Approximate values: calculated results with some random noise added.

Note on Li on Be's site next to Li on Be's site in wurtzite BeO (P63mc): (0/−) CTL below the CBM with approximate HSE is about 8.42 eV.
Approximate HSE puts the pair binding energy (positive means attraction) for Fermi level in the middle of the gap for zinc incorporated on the gallium sublattice complexed with cadmium incorporated on the gallium sublattice in wurtzite GaN at about -0.41 eV.
With exchange and correlation described by approximate HSE06 with spin–orbit coupling, the conduction band offset E<sub>c</sub>(Hg<sub>0.1875</sub>Zn<sub>0.8125</sub>S<sub>0.75</sub>Te<sub>0.25</sub>) − E<sub>c</sub>(ZnSe<sub>0.9375</sub>Te<sub>0.0625</sub>) for the ZnTe<sub>0.0625</sub>Se<sub>0.9375</sub>/Hg<sub>0.1875</sub>Zn<sub>0.8125</sub>S<sub>0.75</sub>Te<sub>0.25</sub> heterojunction, strained to GaAs (110) is about -0.3 eV.
For the lowest energy found at a separation of 4.54 Å relative to the nearest-neighbor pair (charge state -2) for a gallium vacancy complexed with oxygen incorporated on the nitrogen sublattice in wurtzite GaN, the approximate r²SCAN value is 1.51 eV.
With approximate PBE0, the (6+/4+) CTL above the VBM for gallium incorporated on the aluminum sublattice complexed with carbon incorporated on the oxygen sublattice in α-Al<sub>2</sub>O<sub>3</sub> (remark: C_O–Ga_Al(+6) may not be converged; C_O–Ga_Al(+4) may not be converged) is 1.5 eV.
Result for an oxygen vacancy complexed with iron incorporated on the titanium sublattice in tetragonal SrTiO<sub>3</sub> (remark: sensitive to the host's soft mode; the perfect host can distort, which the reference lacks), approximate HSE level, pair binding energy (positive means attraction) for (Fe<sub>Ti</sub>-V<sub>O</sub>)<sup>2+</sup> from Fe<sub>Ti</sub><sup>0</sup> + V<sub>O</sub><sup>2+</sup>: 0.7 eV.
Going by approximate HSE, the metastable (2+/+) CTL above the VBM for F on C's site next to N on C's site in 4H-SiC (P63mc) should be about 2.3 eV.
